ML estimates for materials that may not exist

Q: What does an ML model of the study of a defect (r2SCAN, against HSE06's band edges) give for interstitial H in Nd2US5 [Pnma] (remark: further charges may be stable)?
A: The defect's formation energy in mid-gap, under the growth that favours it is 1.2 eV.

Task: estimate the ML-r2SCAN meta-GGA result for a-Si0.52La0.38Y0.1O1.76 (remark: a learned potential made the glass).
Answer: estimated gap with tail states 4.6 eV

Task: estimate the ML-r2SCAN meta-GGA result for orthorhombic Zr2Pd3 [Cmcm, no. 63].
Answer: estimated band gap 0.0 eV

Task: estimate the ML-HSE06 hybrid DFT result for monoclinic TiO(SeO3) [C2/c, no. 15].
Answer: estimated band gap 3.8 eV

Task: estimate the ML-r2SCAN+rVV10 result for amorphous Si37Sc34Y29 oxynitride with 60% N (remark: a learned potential made the glass).
Answer: density 4.0 g/cm³

Task: estimate the ML-r2SCAN meta-GGA result for the (101) surface plane of orthorhombic Pt2Cu3P4 [Ibam, no. 72].
Answer: work function 5.1 eV

Q: What does ML-r2SCAN meta-GGA give for the (010) surface plane of orthorhombic CoPt2Ni [Pnma, no. 62]?
A: The work function is 5.0 eV.

Task: estimate the ML-r2SCAN+rVV10 with HSE06 band edges result for a Hf(0001) coating on TiO2-terminated SrTiO3(001).
Answer: electron barrier 0.0 eV

Task: estimate the ML-r2SCAN meta-GGA result for the (001) surface plane of monoclinic LiSrScN2 [C2/m, no. 12].
Answer: surface energy 0.8 J/m2

Q: What does ML-r2SCAN+rVV10 with HSE06 band edges give for the Tl(10-10)/1L Bi2Te3 contact (remark: this method failed a lab check)?
A: The electron barrier is -0.8 eV.

Q: What does ML-r2SCAN meta-GGA give for Sc2PtAg [Fm-3m]?
A: The plasma frequency is 5.5 eV.

Task: estimate the ML-r2SCAN with hybrid band edges result for a film of amorphous Er0.7Hf0.3O1.65 on InGaAs2 (remark: a learned potential made the glass; this method failed a lab check; 4f levels left out).
Answer: electron barrier 2.7 eV